* orthorhombic Y2GaSbO7 (space group Imma): ML-HSE06 estimated band gap Eg 4.43 eV
* trigonal Mg3In2S6 (space group P3m1): ML-HSE06 estimated band gap Eg 1.78 eV
* tetragonal CaMg2F6 (space group P42/mnm): ML-HSE06 estimated band gap Eg 9.31 eV
* orthorhombic Y4CuNiAuSe5S (space group Imm2): ML-GW (G0W0 from HSE06) estimated band gap Eg 1.15 eV
* orthorhombic Sr3Tl2Ga15SiGe4 (space group Amm2): ML-HSE06 estimated band gap Eg 0.00 eV
* rhombohedral Mg3Sc10N12 (space group R3): ML-HSE06 estimated band gap Eg 1.40 eV
* monoclinic LaSb7(AsO4)8 (space group Cm): ML-G0W0 with spin-orbit coupling estimated band gap Eg 5.17 eV
* tetragonal Ni9Ga2Te (space group P4/mmm): ML-HSE06 estimated band gap Eg 0.00 eV
* monoclinic Na4In4SnPbS8 (space group P21/m): ML-HSE06 with spin-orbit coupling estimated band gap Eg 1.28 eV
* orthorhombic DyCo(CN)6·4H2O (space group Cmcm): ML-HSE06 (remark: 4f levels left out) estimated band gap Eg 6.16 eV
* orthorhombic CsAgZrS3 (space group Cmcm): ML-HSE06 estimated band gap Eg 1.69 eV
* Li4GaAl3O8 (space group R-3m): ML-HSE06 estimated band gap Eg 7.44 eV